A fitted model's guesses for possibly hypothetical materials (not simulated directly):

We ran ML-r2SCAN with HSE06's shift on amorphous Si69Al25Ni6 oxide (remark: a learned potential made the glass; this method failed a lab check) and found that its estimated Eg (Tauc) is 5.61 eV.
We ran ML-r2SCAN with HSE06's shift on amorphous In82W14Zn4 oxide (remark: a learned potential made the glass; this method failed a lab check) and found that its estimated Eg (Tauc) is 2.93 eV.
We ran ML-r2SCAN with HSE06's shift on melt-quenched amorphous Ge0.42Si0.06As0.14Te0.38 (remark: a learned potential made the glass; this method failed a lab check) and found that its estimated Eg (Tauc) is 0.45 eV.
When amorphous B75Si25 oxynitride with 25% N is calculated with ML-r2SCAN with HSE06's shift (remark: a learned potential made the glass; this method failed a lab check), the estimated Eg (Tauc) is 5.49 eV.
When melt-quenched amorphous Ge0.46As0.07Te0.19Se0.28 is calculated with ML-r2SCAN with HSE06's shift (remark: a learned potential made the glass; this method failed a lab check), the estimated Eg (Tauc) is 0.58 eV.
When melt-quenched amorphous In0.66Ge0.26Ga0.08O1.63 is calculated with ML-r2SCAN with HSE06's shift (remark: a learned potential made the glass; this method failed a lab check), the estimated Eg (Tauc) is 2.48 eV.
We ran ML-r2SCAN with HSE06's shift on melt-quenched amorphous In0.25Ge0.07Te0.68 (remark: a learned potential made the glass; this method failed a lab check) and found that its estimated Eg (Tauc) is 0.75 eV.
We ran ML-r2SCAN with HSE06's shift on amorphous Al78Sr15Si7 oxynitride with 45% N (remark: a learned potential made the glass; this method failed a lab check) and found that its estimated Eg (Tauc) is 4.22 eV.
We ran ML-r2SCAN with HSE06's shift on amorphous Hf61Sn31Al8 oxynitride with 50% N (remark: a learned potential made the glass; this method failed a lab check) and found that its estimated Eg (Tauc) is 2.85 eV.
We ran ML-r2SCAN with HSE06's shift on melt-quenched amorphous Ga0.12Ge0.31Se0.57 (remark: a learned potential made the glass; this method failed a lab check) and found that its estimated Eg (Tauc) is 1.29 eV.
When melt-quenched amorphous Ge0.28P0.08Se0.58S0.06 is calculated with ML-r2SCAN with HSE06's shift (remark: a learned potential made the glass; this method failed a lab check), the estimated Eg (Tauc) is 1.61 eV.
When amorphous Ti53W47 oxide is calculated with ML-r2SCAN with HSE06's shift (remark: a learned potential made the glass; this method failed a lab check), the estimated Eg (Tauc) is 4.01 eV.
We ran ML-r2SCAN with HSE06's shift on melt-quenched amorphous Ga0.14Te0.09Se0.77 (remark: a learned potential made the glass; this method failed a lab check) and found that its estimated Eg (Tauc) is 1.13 eV.
When melt-quenched amorphous Hf0.13Ge0.19Se0.68 is calculated with ML-r2SCAN with HSE06's shift (remark: a learned potential made the glass; this method failed a lab check), the estimated Eg (Tauc) is 1.79 eV.
When melt-quenched amorphous Mg0.14As0.13Sb0.42Te0.31 is calculated with ML-r2SCAN with HSE06's shift (remark: a learned potential made the glass; this method failed a lab check), the estimated Eg (Tauc) is 0.62 eV.
When amorphous Ge63Sb20Se17 is calculated with ML-r2SCAN with HSE06's shift (remark: a learned potential made the glass; this method failed a lab check), the estimated Eg (Tauc) is 0.32 eV.
When amorphous Mo70Hf22Si8 oxide is calculated with ML-r2SCAN with HSE06's shift (remark: a learned potential made the glass; this method failed a lab check), the estimated Eg (Tauc) is 4.05 eV.
We ran ML-r2SCAN with HSE06's shift on a-Hf–Al–Ti–O (18.1 at.% Hf, 9.1 at.% Al, 7.7 at.% Ti and 65.2 at.% O) (remark: a learned potential made the glass; this method failed a lab check) and found that its estimated Eg (Tauc) is 4.31 eV.
When melt-quenched amorphous Al0.78Mg0.11P0.06Si0.05O1.53 is calculated with ML-r2SCAN with HSE06's shift (remark: a learned potential made the glass; this method failed a lab check), the estimated Eg (Tauc) is 5.64 eV.
When melt-quenched amorphous Hf0.59Al0.22Ti0.19O1.89 is calculated with ML-r2SCAN with HSE06's shift (remark: a learned potential made the glass; this method failed a lab check), the estimated Eg (Tauc) is 4.31 eV.
When melt-quenched amorphous In0.3Te0.58S0.12 is calculated with ML-r2SCAN with HSE06's shift (remark: a learned potential made the glass; this method failed a lab check), the estimated Eg (Tauc) is 0.86 eV.
When amorphous Ni58Al36Y6 oxynitride with 19% N is calculated with ML-r2SCAN with HSE06's shift (remark: a learned potential made the glass; this method failed a lab check), the estimated Eg (Tauc) is 3.68 eV.
We ran ML-r2SCAN with HSE06's shift on melt-quenched amorphous Ga0.38Hf0.32Al0.3O1.66 (remark: a learned potential made the glass; this method failed a lab check) and found that its estimated Eg (Tauc) is 4.93 eV.
We ran ML-r2SCAN with HSE06's shift on melt-quenched amorphous Si0.53Sr0.31Ca0.16O1.53 (remark: a learned potential made the glass; this method failed a lab check) and found that its estimated Eg (Tauc) is 6.12 eV.